These calculated values have been blurred a little, so none is exact

Crystal  Space group  System  Functional  Result
beta-Ga2O3  -  complex of indium incorporated on the gallium sublattice and sulfur incorporated on the oxygen sublattice (In_Ga–S_O)  approximate HSE06 hybrid DFT  pairing energy for In_Ga⁰ + S_O⁺² → (In_Ga–S_O)⁺² (positive if bound) 0.11 eV
monoclinic ZrO2  P21/c  La on Zr's site next to Nb on Zr's site  approximate HSE06 hybrid DFT  pairing energy for neutral defects (positive if bound) 3.74 eV